Rough figures, taken from calculations and perturbed at random.

For Ga on Ge's site next to S on Ge's site in diamond-cubic Ge (Fd-3m), approximate HSE06 gives the association energy for Fermi energy at mid-gap (energy cost of separating the pair) as about 0.8 eV.
Within the approximate r2SCAN (VASP, unrelaxed) approximation, the ΔE_seg (bulk reference) for substitutional S on Si site 7 (4 Ti and 3 Si neighbours) in plane 1 of the a-Ti0.50Si0.50/Si contact (wide sample 1) takes the value -1.21 eV.
Note that the approximate HSE06 energy at the top of the highest solute-atom jump for Sn migration by the vacancy mechanism in TiO2 (I41/amd, anatase, on Ti's site, paired with a vacancy of Ti, charge -4) (remark: The r2SCAN search in 96 sites also met a path whose top is at only about 2.1 eV) is 2.9 eV.
What does approximate HSE06 give for the metastable (+1/0) charge transition level above the VBM of C on O's site next to Si on Hf's site in monoclinic HfO2 (P21/c)? 3.6 eV.
Estimated ΔEc (CeO2 relative to Cu2MgSiSe4) for CeO2(111) (Fm-3m) deposited on Cu2MgSiSe4(010) (Pmn21) (approximate r2SCAN+rVV10 with HSE06 band edges): about -0.83 eV.
With the approximate HSE06 functional, the association energy for neutral defects (energy cost of separating the pair) for C on N's site next to Zn on Al's site in wurtzite AlN (P63mc) works out to 1.21 eV.
Approximate HSE06 predicts the association energy for neutral defects (energy cost of separating the pair) for a vacancy–Sn defect pair (VAs–SnIn) in CuAu-I ordered InGaAs2 (ordered alloy phase) to be -0.1 eV.
The ΔEc (PdS relative to FeSi) for PdS(101) (P42/m) deposited on FeSi(110) (P213), according to approximate r2SCAN+rVV10 with HSE06 band edges, is -0.96 eV.
In the case of Sc in the Rh matrix (T = 450 K), the grain-boundary segregation free energy ΔG_seg from approximate r²SCAN is -0.4 eV.
